At the ML-r2SCAN+rVV10 level, triclinic As2XeF16 (space group P-1, #2) shows a SOC-corrected cohesive energy of 2.79 eV per atom.

At the ML-DFT (r2SCAN) level, orthorhombic Mn5Si3H28C3Se2N32 (space group Cmc21, #36) shows a Curie–Weiss θ of -279 K.